# Output of a DFT surrogate for materials that may not exist

At the ML-HSE06 level, amorphous Al0.74Si0.26O1.38N0.17 (remark: a learned potential made the glass) shows an estimated electronic band gap taking tail states into account of 4.62 eV. According to ML-HSE06, amorphous As64Al22Sr14 oxynitride with 33% N (remark: a learned potential made the glass) has an estimated electronic band gap taking tail states into account of 3.60 eV. At the ML-HSE06 level, amorphous La80Ga20 oxynitride with 29% N (remark: a learned potential made the glass) shows an estimated electronic band gap taking tail states into account of 3.25 eV. At the ML-HSE06 level, amorphous (MgO)0.586(SiO2)0.309(Al2O3)0.105 (remark: a learned potential made the glass) shows an estimated electronic band gap taking tail states into account of 5.11 eV. At the ML-HSE06 level, amorphous Ga11Sb26Se63 (at.%) (remark: a learned potential made the glass) shows an estimated band gap (tail states excluded) of 1.82 eV. According to ML-HSE06, amorphous Ge92Ti8 oxynitride with 11% N (remark: a learned potential made the glass) has an estimated electronic band gap taking tail states into account of 3.89 eV. At the ML-HSE06 level, amorphous Mg59Al28Ti13 oxide (remark: a learned potential made the glass) shows an estimated electronic band gap taking tail states into account of 4.61 eV. According to ML-HSE06, amorphous Ge27Si12Se61 (remark: a learned potential made the glass) has an estimated band gap (tail states excluded) of 2.32 eV. According to ML-r²SCAN+D3, amorphous Ge6Si9S3Te82 (remark: a learned potential made the glass) has an estimated band gap (tail states excluded) of 1.00 eV. At the ML-HSE06 level, amorphous Si0.61La0.3Y0.09O1.65N0.11 (remark: a learned potential made the glass) shows an estimated electronic band gap taking tail states into account of 5.16 eV. At the ML-HSE06 level, amorphous Te0.67La0.19Sr0.14ON0.51 (remark: a learned potential made the glass) shows an estimated electronic band gap taking tail states into account of 2.94 eV. At the ML-HSE06 level, amorphous Si0.76Y0.15Ti0.09O1.6N0.22 (remark: a learned potential made the glass) shows an estimated electronic band gap taking tail states into account of 3.90 eV. According to ML-HSE06, amorphous (La2O3)0.553(SiO2)0.374(Y2O3)0.073 (remark: a learned potential made the glass) has an estimated electronic band gap taking tail states into account of 5.19 eV. At the ML-r2SCAN level, amorphous La0.52Si0.48O1.12N0.41 (remark: a learned potential made the glass) shows an estimated electronic band gap taking tail states into account of 3.25 eV. According to ML-r2SCAN, amorphous (MgO)0.72(SiO2)0.23(TiO2)0.05 (remark: a learned potential made the glass) has an estimated electronic band gap taking tail states into account of 3.59 eV. At the ML-HSE06 level, amorphous Si37Y37Al26 oxynitride with 22% N (remark: a learned potential made the glass) shows an estimated electronic band gap taking tail states into account of 4.48 eV. At the ML-r²SCAN+D3 level, amorphous Si17Sb17S66 (at.%) (remark: a learned potential made the glass) shows an estimated band gap (tail states excluded) of 2.32 eV. At the ML-r2SCAN level, amorphous Sr39Al35As14Mg12 oxide (remark: a learned potential made the glass) shows an estimated electronic band gap taking tail states into account of 3.70 eV. At the ML-HSE06 level, amorphous Ga3Ge8Se89 (at.%) (remark: a learned potential made the glass) shows an estimated band gap (tail states excluded) of 2.19 eV. At the ML-HSE06 level, amorphous As42Te5Se53 (at.%) (remark: a learned potential made the glass) shows an estimated band gap (tail states excluded) of 2.07 eV. According to ML-HSE06, amorphous (SiO2)0.649(Y2O3)0.304(Al2O3)0.047 (remark: a learned potential made the glass) has an estimated electronic band gap taking tail states into account of 5.70 eV. At the ML-r²SCAN+D3 level, amorphous Ga3Ge12Si10Te75 (at.%) (remark: a learned potential made the glass) shows an estimated band gap (tail states excluded) of 1.01 eV. At the ML-r2SCAN level, amorphous Mg0.51Si0.41Ti0.08O1.12N0.25 (remark: a learned potential made the glass) shows an estimated electronic band gap taking tail states into account of 2.80 eV. According to ML-HSE06, amorphous Si60Al40 oxide (remark: a learned potential made the glass) has an estimated electronic band gap taking tail states into account of 5.83 eV.